Estimates, from a fitted model

For each compound: ML-estimated volume per atom V₀ [Å³/atom]; ML-estimated bulk modulus [gigapascals]; ML-estimated Debye temperature [kelvin]; ML-estimated shear modulus μ [gigapascals]
P21/c Li4SnO4 = 10.37 81 559 51
monoclinic KCe₅Cl₁₀O₂ (P2₁/c) = 25.0 38.9 227 17.5
RbLu(WO₄)₂ = 13.30 108 292 38.3
Tb₅Ga₃ = 25.9 60 229 32.1
K₂RuF₆ = 14.97 28.5 267 14.3
orthorhombic La₂Ir₇ (Pbam) = 18.10 194 188 57
SeSc7I12 = 33.4 23.7 163 12.8
Nd₆GdSiS₉ = 23.5 79 282 37.7
SrH₄CPO₄ = 10.75 34.7 370 18.4
CsCrNiF₆ = 15.39 42.1 300 25.6
LaH6N6BrO2 = 11.43 25.1 273 10.9
Tm₁.₆Yb₀.₄Te₃ = 31.9 46.2 180 23.7
orthorhombic Rb₂LiNiO₄ (Cmc2₁) = 16.70 34.4 255 14.3
monoclinic Li₁₀BiH₃O₂ (P2₁/c) = 10.94 40.3 491 36.2
Ba3Ho2(AsS4)4 = 25.5 31.5 228 16.2
C6H11Se0.96Te0.04Si = 10.96 8.2 238 4.05
Fe₀.₄Zn₀.₆O = 11.22 144 424 47.5
Y2FeSnO7 = 12.13 185 506 76
triclinic Si₈H₉FOS (P1̄) = 15.28 14.9 296 8.9
CuO3Tb = 11.55 154 433 70
Ba₉Ni₃.₂Mg₄.₈O₂₄ = 13.70 101 385 50
ZnPbO₃ = 12.30 155 313 44.0
Si₃H₇N₉O = 10.50 19.3 372 10.9
Pnna Bi0.9Sm0.1TaO4 = 13.64 116 330 56
Sr2CoH2Se4O12 = 13.98 43.1 305 21.2
As₂S₆Ge = 24.7 14.4 210 11.0
Cu4NiSi2Te7 = 25.0 54 216 21.7
B2Na3O6Sm = 12.17 76 437 33.4
Ce₃MnBr₃ = 30.1 33.4 175 16.4
ScNi2BO5 = 9.59 178 604 80
Cs₂La₂Hf₃O₁₀ = 15.85 111 382 66
Sb₂TeCl₁₄ = 29.9 9.8 144 5.2